About these data: all values are estimated by a machine-learned model of the named method and are neither calculated nor measured. Some random noise has been added.

The value we adopt for the ML-r²SCAN best-site segregation energy (interface minus semiconductor interior) of the S-on-Si substitution at the interface of Hf$_{5}$Ge$_{3}$ on Si(001) (remark: an idealized interface) is about -3.0 eV.
Modelling interstitial H placed at the Zn (hcp)-on-SiGe(001) interface (remark: an idealized interface) with ML-r²SCAN, one finds that the interfacial segregation energy (energy at the preferred interface site, taking the semiconductor interior as zero) is -0.77 eV.
The value we adopt for the ML-r²SCAN interface segregation energy (lowest-energy interface site minus semiconductor bulk site) of a single Zn atom replacing Si placed at the Mo$_{3}$Ga-on-Si(111) interface (remark: an idealized interface) is about -1.8 eV.
We report the ML-r²SCAN segregation energy (minimum dopant energy over interface sites minus its energy within the semiconductor) for B on a host lattice site sitting between the TaNi$_{2}$ film and the Si(111) surface (remark: an idealized interface) as -0.81 eV.
